Estimates, from a fitted model

Columns: ML-estimated heat conductivity [W/(m K)]; ML-estimated volume modulus [GPa]; ML-estimated shear modulus μ [GPa]; ML-estimated volume per atom V₀ [Å³]; ML-estimated characteristic Debye temperature [K]
SrGa2GeSe6: 0.70 38.7 19 25.8 220
GaKTe2: 1.27 19.9 12 32.2 160
Cr2BaS4: 1.80 67 34 20.7 300
Lu2Se3: 3.08 55 29 27.0 220
Ba0.1Sr0.9SnO3: 3.52 165 90 13.21 510
Re0.25Ir0.75Ru: 65 340 210 13.85 460
IrZrAs: 5.4 192 80 16.68 320
NaMn3AsS5: 1.49 41.6 21 20.8 290
AlAg9O6: 1.10 96 17 15.01 190
Zr7Rb2O15 (P2_1/c, #14): 2.44 128 65 14.00 470
ZrAlNi2P2Pt3: 4.76 190 67 14.15 270
Si2Te3Pb4S17: 0.78 26.1 14 25.0 180
B4N5: 93 81 80 9.30 870
Sr2Si0.93Ge0.07: 0.95 32.0 18 33.4 240
K3Na3NbFeSe7: 0.80 21.7 10 28.0 180
Ba5Sb4O15: 2.34 107 53 14.68 380
Mg2As1.23P0.77O7: 4.04 109 58 11.33 580
CoNiSb: 22.8 143 55 14.38 320
Fe6SnBa7O18: 2.59 114 48 14.76 370
SnSr4O6: 2.04 101 55 15.37 400
ScGeB3: 33.6 155 100 11.21 660
CuCr1.39Sn0.61S4 (Fd-3m, #227): 1.39 85 36 18.07 310
BiCuEr: 2.12 72 42 22.7 230
BiSmSeO: 8.3 67 28 23.1 190